Estimated by a model fitted to DFT

Q: What does surrogate hybrid DFT (HSE06) give for the F_O–Ta_Al complex in theta-Al2O3 (#12)?
A: The binding energy of the complex for F_O¹⁻ + Ta_Al²⁻ ⇌ (F_O–Ta_Al)³⁻ (> 0 is attractive) is 1.65 eV.

Q: What does ML-estimated hybrid DFT (HSE06) give for the V_Si–Cu_i complex in Si?
A: The binding energy of the complex for V_Si²⁻ + Cu_i¹⁺ ⇌ (V_Si–Cu_i)¹⁻ (> 0 is attractive) is 2.03 eV.